Within ML-DFT (r2SCAN), V3Si on top of α-Ga2O3(11-20) is found to have an interfacial energy σ of -1.77 J m-2.
Within ML-DFT (r2SCAN), YIr on ZnS(001) is found to have an interfacial energy σ of -0.81 J m-2.
V3Pt on CdS(0001) was studied in ML-DFT (r2SCAN), where its interfacial energy σ equals 0.59 J m-2.
Within ML-DFT (r2SCAN), Nb5Si3 on top of ZnTe(001) is found to have an interfacial energy σ of 1.28 J m-2.
Within ML-DFT (r2SCAN), Cu on top of InP(110) is found to have an interfacial energy σ of 0.98 J m-2.
Within ML-DFT (r2SCAN), ZrRu2 on top of BP(110) is found to have an interfacial energy σ of 0.91 J m-2.
Within ML-DFT (r2SCAN), Sc5Si3 on O-terminated diamond(110) is found to have an interfacial energy σ of -4.28 J m-2.
YNi3 on top of AlN(10-10) was studied in ML-DFT (r2SCAN), where its interfacial energy σ equals 1.53 J m-2.
HfOs on top of Ge(111) was studied in ML-DFT (r2SCAN), where its interfacial energy σ equals 1.04 J m-2.
CuAl2 on diamond(001) was studied in ML-DFT (r2SCAN), where its interfacial energy σ equals 3.55 J m-2.
Zn on diamond(001) was studied in ML-DFT (r2SCAN), where its interfacial energy σ equals 3.98 J m-2.
Within ML-DFT (r2SCAN), YGa2 on Ga2AsSb(001) is found to have an interfacial energy σ of 0.29 J m-2.
Within ML-DFT (r2SCAN), Li on CdSe(10-10) is found to have an interfacial energy σ of -4.02 J m-2.
Ti2Ga on Si(001) was studied in ML-DFT (r2SCAN), where its interfacial energy σ equals 0.35 J m-2.
Within ML-DFT (r2SCAN), SrGe on top of InP(110) is found to have an interfacial energy σ of -0.26 J m-2.
V2H on top of AlN(000-1) was studied in ML-DFT (r2SCAN), where its interfacial energy σ equals 2.14 J m-2.